# Properties predicted by machine learning for real and hypothetical materials (not first-principles results)

A dilute solid solution of oxygen in rhombohedral bismuth (Bi) [R-3m] was studied in ML-r²SCAN+rVV10, where its solution energy E_sol (elemental solute reference) equals -0.2 eV.
Within ML-DFT (r2SCAN), a dilute Hf solute in Zr [P6/mmm] is found to have a solution energy E_sol (elemental solute reference) of 0.1 eV.